# Learned estimates of DFT results for possibly hypothetical materials

ML-r2SCAN meta-GGA gives monoclinic HfZn₁₂ [C2] a bulk modulus of 107 GPa. ML-r2SCAN+rVV10 with HSE06 band edges predicts that the AlGa₃N₄(010) (Cm) [wurtzite (11-20)]/ZnSiAs₂(110) (I4̄2d) heterojunction, lattice match 2 has a valence offset (film less substrate) of -1.7 eV. ML-r2SCAN+rVV10 gives a (101)-oriented surface of tetragonal H₄N₃O₄Pd [P4/mmm] an ionization energy of 5.6 eV. ML-r2SCAN meta-GGA gives a (102)-oriented surface of monoclinic Ga₅In₂Mg₄ [P2/m] a surface energy of 0.6 J/m2. ML-r2SCAN meta-GGA predicts that the a-SiO₂/a-HfO₂ interface with Na–Nb oxide interlayer (cation ratio 50:50) (remark: a learned potential made the glass; this method failed a lab check; the HfO2 is largely crystalline) has a threshold shift of -1.03 V. ML-r2SCAN meta-GGA predicts that a neutral oxygen vacancy in rhombohedral CaCo₂O₄ [R3m] (oxygen-rich environment) has a defect formation energy of 2.9 eV. an ML model of a learned potential gives amorphous aluminum magnesium silicon oxide (Al₀.₇₅Mg₀.₁₈Si₀.₀₇O₁.₄₄₅) a density of 2.8 g/cm³. ML-r2SCAN meta-GGA predicts that amorphous Al49Sb41Sr10 oxide (remark: a learned potential made the glass) has a predicted gap with tail states of 3.1 eV.